Machine-learning estimates, not calculations

{"formula": "4H-SiC", "case": "In_C-Mg_Si pair", "xc": "estimated HSE06", "remark": "shallow levels aren't counted", "energy of the 0/-1 transition above the valence band top [eV]": 1.56}